A fitted model's guesses for known or invented materials

Q: What does ML-r²SCAN with HSE06 band edges give for antisite Al on the Be sublattice (Al_Be) in AlBeLa3O7 (space group #173) (at the allowed chemical potentials that minimize its formation energy) (remark: further charges may be stable)?
A: The defect formation energy with EF halfway between the VBM and CBM is -1.31 eV.

Q: What does ML-r²SCAN+rVV10 give for a hexagonal Pr(0001)/tetragonal Ba2Nb5O9(001) junction (remark: this method failed a lab check)?
A: The work of separation is 2.00 J/m2.

Q: What does ML-r²SCAN with HSE06's shift give for amorphous Hf–La–O–N (27.2 at.% Hf, 11.1 at.% La, 42.5 at.% O and 19.1 at.% N) (remark: a learned potential made the glass; this method failed a lab check)?
A: The predicted E_Tauc is 3.57 eV.

Q: What does ML-r²SCAN with HSE06 band edges give for SrVO3 on SiGe(110) (remark: this method failed a lab check)?
A: The electron Schottky barrier is 0.68 eV.

Task: estimate the ML-r²SCAN, from the Fermi surface result for NiGaTaB2 (space group #12).
Answer: mean intraband plasma frequency 3.69 eV

Task: estimate the ML-DFT-r2SCAN result for In6Cu6Zr (space group #71).
Answer: compression modulus 107 GPa

Q: What does ML-r²SCAN+rVV10 give for a Fe(110) contact to 1L-WSi2N4?
A: The unrelaxed separation energy per unit area is 0.44 J/m2.

Q: What does ML-HSE06+SOC give for the interface of ZnSe1−xTex (x = 0.5) with In0.9375Al0.0625As0.1875P0.8125 on a (001) In0.8125Al0.1875P substrate (remark: this method failed a lab check)?
A: The VBO (ZnSe0.5Te0.5 − In0.9375Al0.0625As0.1875P0.8125) is 0.03 eV.

Task: estimate the ML-r²SCAN+rVV10 result for CuOHF(101) (space group #62).
Answer: IP 6.11 eV

Q: What does ML-DFT-r2SCAN give for FeZn5Y2(110) (space group #99)?
A: The electron work function is 3.74 eV.

Q: What does ML-r²SCAN with HSE06 band edges give for antisite Se on the Ac sublattice (Se_Ac) in In5Ac3Se12 (space group #12) (at the allowed chemical potentials that minimize its formation energy) (remark: further charges may be stable)?
A: The defect formation energy with EF halfway between the VBM and CBM is 1.24 eV.

Task: estimate the ML-DFT-HSE06 result for amorphous Al16.4Si13.7Sr9O60.9 (remark: a learned potential made the glass).
Answer: predicted Eg including tail states 5.37 eV